Estimated by a model fitted to DFT

## SrO(100)/hexagonal CdSe(11-20)
surrogate r2SCAN+rVV10 results
interfacial work of separation: 0.47 J m⁻²

## RuO2(110)/SiC(100) [F-43m]
surrogate r2SCAN+rVV10 results
remark: this method failed a lab check: work of separation
interfacial work of separation: 4.64 J m⁻²

## NiSi2(111)/Cr3C(010)
surrogate r2SCAN+rVV10 results
interfacial work of separation: 4.89 J m⁻²

## Pbam Ru5Si3(110) on Fm-3m Na2S(111)
surrogate r2SCAN+rVV10 results
remark: this method failed a lab check: work of separation
interfacial work of separation: 1.05 J m⁻²

## PrMg2(100)/RuAl(110)
surrogate r2SCAN+rVV10 results
interfacial work of separation: 3.13 J m⁻²

## Ru(10-11)/Cu3Al(100)
surrogate r2SCAN+rVV10 results
interfacial work of separation: 4.19 J m⁻²

## ZnIn2Te4(001)/PbSe(100)
surrogate r2SCAN+rVV10 results
interfacial work of separation: 0.64 J m⁻²

## LaCd(110)/hexagonal YSi2(11-20)
surrogate r2SCAN+rVV10 results
interfacial work of separation: 1.84 J m⁻²